A fitted model's guesses for known or invented materials (not simulated directly)

Formula	Symmetry	Theory	Remark	Result
monoclinic MgCoZn12	No. 12	ML-DFT (r2SCAN)	-	bulk modulus B 91 GPa
VNi2 contact to CdSe(0001)	-	ML-DFT (r2SCAN)	-	areal energy density of the interface 0.98 J m-2
YTaO4(010) (M′-fergusonite structure)–Sn(100) interface	-	ML-r2SCAN+rVV10 with HSE06 band edges	-	n-type Schottky barrier 1.17 eV
(011)-oriented orthorhombic AgIn3 surface	No. 62	ML-DFT (r2SCAN)	-	surface energy 0.46 J m-2
crystalline ZrC on amorphous HfSiO4 with 7 O/nm² between them	-	ML-DFT (r2SCAN)	a learned potential made the glass; this method failed a lab check	effective work function 4.04 eV
Ga2S3	R-3m	ML-r2SCAN+rVV10	-	ΔE_f -0.64 eV atom⁻¹
Ni2Ga3 contact to InGaP2(110)	-	ML-r2SCAN with HSE06 band edges	this method failed a lab check	n-type Schottky barrier 0.85 eV
GaAsP (P content 12.5%)/SiGe (Ge content 25%) heterostructure on a (001) GaAs substrate	-	ML-HSE06 with spin–orbit coupling	this method failed a lab check	VBM of GaAs0.875P0.125 relative to Si0.75Ge0.25 -0.08 eV
orthorhombic C12H12NaO12Tb	No. 20	ML-r2SCAN+rVV10	-	hole effective mass 3.22 m₀
TaGe2 contact to 4H-SiC(000-1)	-	ML-r2SCAN with HSE06 band edges	this method failed a lab check	n-type Schottky barrier 1.82 eV
tetragonal Li4Ti8In3Ag	No. 99	ML-DFT (r2SCAN)	-	bulk modulus B 69 GPa
monoclinic MgGa2AgTe3P	No. 8	ML-r2SCAN+rVV10	-	mean κ_lat at room temperature with no phonon–isotope scattering (r2SCAN phonon BTE) 2.62 W/(m·K)